ML estimates for real and hypothetical materials.

Crystal	Symmetry	System	Theory	Remark	Result
C1 Cr3 N1 Sb2 Zr3	P1, #1	-	ML-DFT-r2SCAN	-	formation energy per atom -0.69 eV per atom
potassium hexachlorotantalate(V) (KTaCl6)	C2/c, #15	-	ML-r²SCAN+rVV10	-	rigidity modulus 8.3 GPa
Ge1 P2 Pd4 Sc1	P4/mmm, #123	-	ML-DFT-r2SCAN	-	Drude plasma frequency 4.39 eV
Cu2 Ge1 S4 Sr1	Pm, #6	substitutional Ca on the Sr site (Ca_Sr), in the growth regime where the defect forms most readily	ML-r²SCAN+rVV10 with HSE06 band edges	further charges may be stable	defect formation energy E^f for a mid-gap Fermi level 0.11 eV
Mg1 O3 Pb2	C2/c, #15	-	ML-DFT-r2SCAN	without LO-TO splitting	maximum zone-center phonon frequency (no LO-TO splitting) 606 1/cm
As4 Co3 La3 Rh9 Sr1	Pmm2, #25	-	ML-DFT-r2SCAN	-	K0 136 GPa
(0001) Al1 As2 Li1 Se6 surface	P-31c, #163	-	ML-r²SCAN+rVV10	-	VBM depth below vacuum 6.27 eV
(0 1 1) Ag1 Mo1 O6 Ta1 surface	Pnma, #62	-	ML-DFT-r2SCAN	-	surface formation energy 0.53 J/m^2
Be7 Ni1 Se4 Te4	I-42d, #122	neutral Te-site vacancy (V_Te), Te-rich limit	ML-DFT-r2SCAN	-	E_f 3.28 eV
(0001) B1 Ge3 W5 surface	P6_3/mcm, #193	-	ML-DFT-r2SCAN	-	work function Φ 4.27 eV
Mg1 Rh3 Zn2	Cmmm, #65	-	ML-PBEsol + SOC	-	bulk resistivity at room temperature 6.8 μΩ·cm
amorphous Ga–Zr–B (74 at.% Ga, 15 at.% Zr and 11 at.% B, 2.531 g/cc)	-	-	ML-r²SCAN+rVV10	a learned potential made the glass	Young's modulus 115 GPa
La4Co3Zr5	Pm	-	ML-DFT-r2SCAN	-	predicted energy gap 0.00 eV
FeLa	Cmcm	(111) surface	ML-RPBE	-	ΔE_O (RPBE) -2.24 eV
Rb3YSc2Te6	C2/m	(201) surface	an ML model of the study of adsorption in HSE06 (starting from r²SCAN+rVV10's structures)	-	HSE06 ΔE_ads(O) 0.73 eV
amorphous SiO2/HfO2 stack with an oxide layer whose cations are 75% tin and 25% neodymium	-	-	ML-DFT-r2SCAN	a learned potential made the glass; this method failed a lab check; the HfO2 is largely crystalline	Vth shift -0.168 V
zirconium (Zr)	P6_3/mmc, #194	dilute Ru impurity	ML-DFT-r2SCAN	-	enthalpy of solution from the pure element 0.43 eV
zirconium difluoride (ZrF2)	R3m, #160	-	ML-r²SCAN and r²SCAN+rVV10	-	clamped-ion dielectric permittivity ε(∞) 6.93
LuSn on an a-SiO2 substrate	-	-	ML-DFT-r2SCAN	a learned potential made the glass; this method failed a lab check	effective work function 3.66 eV
amorphous Si-Al-O-N (cation ratio Si:Al = 93:7, N/(N+O) = 0.06)	-	-	an ML model of a learned potential	-	mass density 2.28 g/cm3
(1 1 0) B1 Co4 Ge2 surface	I4/mcm, #140	-	ML-DFT-r2SCAN	-	work function Φ 4.87 eV
junction between NaSbO3 and LaAlO3, (001) orientation, at the in-plane lattice constant of SrTiO3	-	-	an ML model of a dielectric-dependent hybrid + SOC	this method failed a lab check	VBM of NaSbO3 relative to LaAlO3 -0.83 eV
F1 N3 Sr1	P6_3/mmc, #194	-	ML-DFT-HSE06	without LO-TO splitting	maximum zone-center phonon frequency (no LO-TO splitting) 2307 1/cm
amorphous Ni–Zr–B (79 at.% Ni, 12 at.% Zr and 9 at.% B)	-	-	ML-DFT-r2SCAN	a learned potential made the glass; the modulus is about 15% above a fully relaxed glass's	Young's modulus 122 GPa